{"compound": "Ba3Al3As5", "space_group": "P-1", "method": "ML-r2SCAN shifted to the HSE06 gap", "predicted absorption onset relative to the band gap [eV]": 0.221}
{"compound": "RbAlBr4", "space_group": "I-4", "method": "ML-r2SCAN+rVV10 shifted to the HSE06 gap", "predicted absorption onset relative to the band gap [eV]": 0.114}
{"compound": "Cd₂AsBr", "space_group": "I4̄2d, No. 122", "method": "ML-r2SCAN+rVV10 shifted to the HSE06 gap", "predicted absorption onset relative to the band gap [eV]": 0.099}
{"compound": "Cr₅Ra₆Ba₉B₁₅O₄₅", "space_group": "P1̄, No. 2", "method": "ML-r2SCAN+U shifted to the HSE06 gap", "predicted absorption onset relative to the band gap [eV]": 0.565}
{"compound": "Zn2Ti3O8", "space_group": "R32", "method": "ML-r2SCAN shifted to the HSE06 gap", "predicted absorption onset relative to the band gap [eV]": 0.195}
{"compound": "Ti₄Hf₃GeO₁₆", "space_group": "P2/c, No. 13", "method": "ML-r2SCAN shifted to the HSE06 gap", "predicted absorption onset relative to the band gap [eV]": 0.163}
{"compound": "C28H24O4S4", "space_group": "P-1", "method": "ML-r2SCAN+rVV10 shifted to the HSE06 gap", "predicted absorption onset relative to the band gap [eV]": 0.091}
{"compound": "NaIBr", "space_group": "I4/mmm, No. 139", "method": "ML-r2SCAN+rVV10 shifted to the HSE06 gap", "predicted absorption onset relative to the band gap [eV]": 0.447}
{"compound": "FrNdHgPoTe2", "space_group": "Cmcm", "method": "ML-r2SCAN+rVV10 shifted to the HSE06 gap", "remark": "4f levels left out", "predicted absorption onset relative to the band gap [eV]": 0.184}
{"compound": "Ra2ZnSb2", "space_group": "Ibam", "method": "ML-r2SCAN+rVV10 shifted to the HSE06 gap", "predicted absorption onset relative to the band gap [eV]": 0.320}
{"compound": "Pa₂Li₂Na₂SiI₂Br₁₃", "space_group": "P3m1, No. 156", "method": "ML-r2SCAN+rVV10 shifted to the HSE06 gap", "predicted absorption onset relative to the band gap [eV]": 0.490}
{"compound": "KGaMn4O8", "space_group": "I-4", "method": "ML-r2SCAN+U shifted to the HSE06 gap", "predicted absorption onset relative to the band gap [eV]": 0.103}
{"compound": "Mo8H12N8O5", "space_group": "P-1", "method": "ML-r2SCAN+rVV10 shifted to the HSE06 gap", "predicted absorption onset relative to the band gap [eV]": 0.156}
{"compound": "C6H10N4", "space_group": "P21/c", "method": "ML-r2SCAN+rVV10 shifted to the HSE06 gap", "predicted absorption onset relative to the band gap [eV]": 0.093}
{"compound": "In₂CaSe₄", "space_group": "R3̄m, No. 166", "method": "ML-r2SCAN+rVV10 shifted to the HSE06 gap", "predicted absorption onset relative to the band gap [eV]": 0.399}
{"compound": "Ti₂NaI₆", "space_group": "C2, No. 5", "method": "ML-r2SCAN+U+rVV10 shifted to the HSE06 gap", "predicted absorption onset relative to the band gap [eV]": 0.072}
{"compound": "Zn₂Ti₂BN₅", "space_group": "Cm, No. 8", "method": "ML-r2SCAN shifted to the HSE06 gap", "predicted absorption onset relative to the band gap [eV]": 0.516}
{"compound": "Sr₆Ge₃Bi₂SbAs₃", "space_group": "P2₁, No. 4", "method": "ML-r2SCAN+rVV10 shifted to the HSE06 gap", "predicted absorption onset relative to the band gap [eV]": 0.300}
{"compound": "La4Bi3P3O21", "space_group": "P1", "method": "ML-r2SCAN shifted to the HSE06 gap", "predicted absorption onset relative to the band gap [eV]": 0.144}
{"compound": "CsPF6", "space_group": "R-3m", "method": "ML-r2SCAN shifted to the HSE06 gap", "predicted absorption onset relative to the band gap [eV]": 0.894}
{"compound": "LiNa₂PCl₆", "space_group": "R3, No. 146", "method": "ML-r2SCAN+rVV10 shifted to the HSE06 gap", "predicted absorption onset relative to the band gap [eV]": 0.032}
{"compound": "Ti₃Y₂O₉", "space_group": "I23, No. 197", "method": "ML-r2SCAN shifted to the HSE06 gap", "predicted absorption onset relative to the band gap [eV]": 0.300}
{"compound": "BaCa4O5", "space_group": "C2/m", "method": "ML-r2SCAN shifted to the HSE06 gap", "predicted absorption onset relative to the band gap [eV]": 0.367}
{"compound": "Rb2H4Te2O7", "space_group": "P-1", "method": "ML-r2SCAN shifted to the HSE06 gap", "predicted absorption onset relative to the band gap [eV]": 0.078}
{"compound": "KCaNbO4", "space_group": "Cmcm", "method": "ML-r2SCAN shifted to the HSE06 gap", "predicted absorption onset relative to the band gap [eV]": 0.352}
{"compound": "TiFrCsSe₃", "space_group": "C2/m, No. 12", "method": "ML-r2SCAN+rVV10 shifted to the HSE06 gap", "predicted absorption onset relative to the band gap [eV]": 0.082}
{"compound": "Mg(NH₃)₂C₂S₄", "space_group": "C2/c, No. 15", "method": "ML-r2SCAN+U+rVV10 shifted to the HSE06 gap", "predicted absorption onset relative to the band gap [eV]": 0.144}
{"compound": "Ga₂Y₃RbCs₆Cl₁₈", "space_group": "P4/mnc, No. 128", "method": "ML-r2SCAN+rVV10 shifted to the HSE06 gap", "predicted absorption onset relative to the band gap [eV]": 0.095}
{"compound": "CrK₃B₂O₂F₉", "space_group": "P2₁/c, No. 14", "method": "ML-r2SCAN+U shifted to the HSE06 gap", "predicted absorption onset relative to the band gap [eV]": 0.237}
{"compound": "W₂CrRbO₈", "space_group": "P3̄m1, No. 164", "method": "ML-r2SCAN+U shifted to the HSE06 gap", "predicted absorption onset relative to the band gap [eV]": 0.186}
{"compound": "CuKCsAs", "space_group": "R3̄m, No. 166", "method": "ML-r2SCAN+rVV10 shifted to the HSE06 gap", "predicted absorption onset relative to the band gap [eV]": 0.346}
{"compound": "Se6H18CoHgN4S5Bi2", "space_group": "P-1", "method": "ML-r2SCAN+rVV10 shifted to the HSE06 gap", "predicted absorption onset relative to the band gap [eV]": 0.219}